Surrogate-model predictions

With ML-estimated r²SCAN+rVV10, we obtain for Gd₂BiO₂(103) deposited on GeSe(100) (remark: this method failed a lab check: work of separation) a work of separation (WoS) of 0.7 J/m2. Calculations on 4H SiC(10-10) on Fm-3m K2S(111) with ML-estimated r²SCAN+rVV10 yield a work of separation (WoS) of 0.7 J/m2. Calculations on CaF₂(110) deposited on BiOBr(001) with ML-estimated r²SCAN+rVV10 yield a work of separation (WoS) of 0.2 J/m2. With ML-estimated r²SCAN+rVV10, we obtain for scheelite-type LiYF₄(112) with a Ce(111) overlayer (remark: this method failed a lab check: a work of adhesion's change between two substrates) an interfacial cleavage energy of 0.8 J/m2. Calculations on CuZn(110) on ZrO2-ended BaZrO3(001) (cubic perovskite structure) with ML-estimated r²SCAN+rVV10 (remark: this method failed a lab check: a work of adhesion's change between two substrates) yield an interfacial cleavage energy of 1 J/m2. With ML-estimated r²SCAN+rVV10, we obtain for body-centered cubic W(110) deposited on MoC(112̄0) a work of separation (WoS) of 5.3 J/m2. Calculations on ZrSi₂(010) deposited on ZnSiAs₂(100) with ML-estimated r²SCAN+rVV10 (remark: this method failed a lab check: work of separation) yield a work of separation (WoS) of 1.9 J/m2. With ML-estimated r²SCAN+rVV10, we obtain for Fd-3m LiZn(111) on I-42d CuBSe2(110) (remark: this method failed a lab check: work of separation) a work of separation (WoS) of 0.8 J/m2. With ML-estimated r²SCAN+rVV10, we obtain for PtSi(011) deposited on CdCN₂(011̄2) (remark: this method failed a lab check: work of separation) a work of separation (WoS) of 1.1 J/m2. With ML-estimated r²SCAN+rVV10, we obtain for TbZn(100) deposited on Ca₃V₂O₈(112̄) (remark: this method failed a lab check: work of separation) a work of separation (WoS) of 1.9 J/m2. Calculations on KCl(100) deposited on BaO₂(001) with ML-estimated r²SCAN+rVV10 yield a work of separation (WoS) of 0.3 J/m2. With ML-estimated r²SCAN+rVV10, we obtain for SrTiO₃(100) deposited on KZnF₃(100) a work of separation (WoS) of 2.1 J/m2. Calculations on PdGa(100) deposited on Li(100) with ML-estimated r²SCAN+rVV10 yield a work of separation (WoS) of 2.1 J/m2. Calculations on calcite-type MgCO₃(101̄4) with a Pd(111) overlayer with ML-estimated r²SCAN+rVV10 (remark: this method failed a lab check: a work of adhesion's change between two substrates) yield an interfacial cleavage energy of 0.7 J/m2. Calculations on TiTc(100) deposited on MgIn₂S₄(100) with ML-estimated r²SCAN+rVV10 (remark: this method failed a lab check: work of separation) yield a work of separation (WoS) of 2.6 J/m2. Calculations on TiO₂(101) [P4₂/mnm] deposited on YFeO₃(110) with ML-estimated r²SCAN+rVV10 yield a work of separation (WoS) of 2.2 J/m2. With ML-estimated r²SCAN+rVV10, we obtain for TaC(100) deposited on CaMg₂Bi₂(0001) (remark: this method failed a lab check: work of separation) a work of separation (WoS) of 1 J/m2. With ML-estimated r²SCAN+rVV10, we obtain for Hf₅Te₄(110) deposited on Zr₅Te₄(110) a work of separation (WoS) of 1.4 J/m2. With ML-estimated r²SCAN+rVV10, we obtain for Mo₃B₂(201) deposited on hexagonal NbN(101̄2) a work of separation (WoS) of 4.5 J/m2. Calculations on Sr₂TiO₄(001) deposited on NdS₂(010) with ML-estimated r²SCAN+rVV10 yield a work of separation (WoS) of 0.9 J/m2. With ML-estimated r²SCAN+rVV10, we obtain for YbIn(110) deposited on LaZn(110) a work of separation (WoS) of 2 J/m2. Calculations on GdVO₄(100) deposited on Sb₂Te₃(0001) with ML-estimated r²SCAN+rVV10 yield a work of separation (WoS) of 0.3 J/m2. Calculations on CuAu(110) deposited on Mg₂Sn(111) with ML-estimated r²SCAN+rVV10 (remark: this method failed a lab check: work of separation) yield a work of separation (WoS) of 1.7 J/m2. Calculations on BaSiO₃(001) deposited on SrAgP(101̄0) with ML-estimated r²SCAN+rVV10 yield a work of separation (WoS) of 0.6 J/m2. Calculations on Fm-3m ScS(100) on P63/mmc BN(0001) with ML-estimated r²SCAN+rVV10 (remark: this method failed a lab check: work of separation) yield a work of separation (WoS) of 0.3 J/m2. Calculations on YGe(001) deposited on Mo₅Si₃(101) with ML-estimated r²SCAN+rVV10 yield a work of separation (WoS) of 2.9 J/m2. Calculations on NbRu(111) deposited on FePt(001) with ML-estimated r²SCAN+rVV10 yield a work of separation (WoS) of 4.6 J/m2. Calculations on P63/mmc Ti2GaC(10-10) on Pm-3m AuZn(110) with ML-estimated r²SCAN+rVV10 yield a work of separation (WoS) of 2.3 J/m2. With ML-estimated r²SCAN+rVV10, we obtain for TiC(100) deposited on ZnSiN₂(100) (remark: this method failed a lab check: work of separation) a work of separation (WoS) of 1.6 J/m2. With ML-estimated r²SCAN+rVV10, we obtain for Hf₅Si₃(0001) deposited on MnTe(101̄0) (remark: this method failed a lab check: work of separation) a work of separation (WoS) of 2 J/m2. Calculations on HfTe₃(001) deposited on Ga₂Te₅(121) with ML-estimated r²SCAN+rVV10 (remark: this method failed a lab check: work of separation) yield a work of separation (WoS) of 0.3 J/m2. Calculations on PtSi(100) deposited on TlErS₂(0001) with ML-estimated r²SCAN+rVV10 (remark: this method failed a lab check: work of separation) yield a work of separation (WoS) of 0.5 J/m2.